Throughout this document, values are a machine-learned model's estimates of what the named functional would produce, not calculations or measurements. Some random noise has been added.

In the ML-predicted r2SCAN+rVV10 description of Ti-ended Ti2SC(0001) (211 MAX structure) coated with Ag(001), with 4.4e14 H atoms per square centimetre at the boundary (remark: this method has passed no lab check, and failed one on pairs that react), the relaxed work of adhesion is 2.70 J/m².
Note on fluorite-type CoSi2(111) coated with NiAl(110), with F at an areal density of 13.3 nm^-2 at the boundary (remark: not checked against measurements): work of separation after relaxation with ML-predicted r2SCAN is about 0.2 J/m².
For reference, the ML-predicted HSE06 neutral-pair binding energy (positive when the pair is more stable than its separate neutral parts) for the vanadium interstitial and a single S interstitial side by side in hafnon, HfSiO4 is 4.51 eV.
Within ML-predicted r2SCAN, the segregation energy per dopant atom for In at a site normally held by Si at the TiCu2Al/Si(111) interface (remark: an idealized interface) comes to -1.26 eV.
In ML-predicted r2SCAN, the dopant segregation energy associated with substitutional Ga on the Si site sitting between the amorphous Al0.6Nd0.4O1.5 film and the Si(001) surface (remark: an idealized interface; a learned potential made the glass) is -0.1 eV.
